These calculated values have been blurred a little, so none is exact

{"compound": "diamond cubic Si", "space_group": "Fd-3m", "system": "S on Si's site next to Zn on Si's site", "method": "approximate HSE06", "association energy for S_{Si}⁺¹ + Zn_{Si}⁻¹ → (S_{Si}-Zn_{Si})⁰ (positive means attraction) [eV]": 2.79}